Approximate values from a learned model for known or invented materials.

Crystal  Symmetry  Case  Functional  Remark  Result
CsNp3O9  P-1  -  ML-r2SCAN+U  -  electron effective mass 4 electron masses
a-Zr0.6Ba0.4O1.6–Si3Ge interface  -  -  ML-r2SCAN with hybrid band edges  a learned potential made the glass; this method failed a lab check  electron barrier 1.8 eV
K3Mg5O14  P31m  -  ML-r2SCANh  without LO-TO splitting  highest zone-center phonon 1219 cm⁻¹
MgNSc3(111) slab  Pm-3m  -  ML-PBEsol  -  work function 4.1 eV
Mg2O7Ta2  P-1  -  ML-r²SCAN  without LO-TO splitting  highest zone-center phonon 905 cm⁻¹
P4RuSr  P2/m  -  ML-r²SCAN  -  formation energy -0.7 eV per atom
ordered Mg0.75Cd0.25Te  P-43m  Ni substituting for Mg (NiMg)  ML-HSE06  further charges may be stable  transition level above valence band (0/-1) 1.7 eV
O2SeZn3  P3  -  ML-r2SCAN+rVV10  -  electron effective mass 0.17 electron masses
Fe6MoH3O12  P1  -  ML-r2SCAN+U  -  hole mass 13 m_e
IrScTi(001) slab  Pnma  -  ML-r²SCAN  -  adsorption energy of H by r2SCAN -1.0 eV
BaHf3O8  P1  -  ML-PBEsol+U  -  static dielectric constant 18
Cu3Pt8(001) slab  C2/m  -  ML-r²SCAN  -  surface energy 1.7 J/m²
titanium disilicide (001) [Cmcm] deposited on orthorhombic Cu2HgSiSe4(010)  -  -  ML-r2SCAN+rVV10 with HSE06 band edges  this method failed a lab check  electron barrier 0.0 eV
Li6Ho(BO3)3  P21/c  Be on B's site, in the growth that favours it most  ML-r2SCAN with HSE06 band edges  further charges may be stable  formation energy with Fermi level in mid gap 0.1 eV
tantalum carbide (100) contact to 1L hafnium diselenide  -  -  ML-r2SCAN+rVV10  -  unrelaxed work of separation 0.9 J/m²
Ga2GeS  P-1  -  ML-HSE06  -  predicted band gap 1.2 eV
a-HfSiO4–cadmium interface  -  -  ML-r²SCAN  a learned potential made the glass  unrelaxed work of separation 0.3 J/m²
amorphous In63Ca18Al10Zn9 oxide  -  -  ML-r²SCAN  a learned potential made the glass  static dielectric constant 14
ordered MgTe0.8S0.2(11-20) slab  R3m  -  ML-r2SCAN+rVV10  -  surface energy 0.5 J/m²
amorphous Y–Te–Se (9 at.% Y, 57 at.% Te and 34 at.% Se)  -  -  ML-r2SCAN+rVV10  a learned potential made the glass  Young's modulus 20 GPa
PbSeTeO6  P42nm  -  ML-r²SCAN  -  shear modulus 34 GPa
monolayer GeSe on As(01-12)  -  -  ML-r2SCAN+rVV10  -  unrelaxed work of separation 0.4 J/m²
AlSe6Y3  Pmmn  -  ML-r2SCAN+rVV10  -  shear modulus 28 GPa
Al6Zn2NiSe4O8  P-1  N on O's site  ML-HSE06  further charges may be stable  transition level above valence band (0/-1) 0.6 eV